Machine-learning estimates (not first-principles results):

[ML-DFT (r2SCAN)] LaAl6Si3Ni2 (Pm-3m): transverse wave speed c_T = 4.08 km/s
[ML-r²SCAN+rVV10] Ti5Si3(10-10) [P63/mcm]/Ba3P14(010) [P21/c]: shortest interatomic distance across the interface = 2.30 angstrom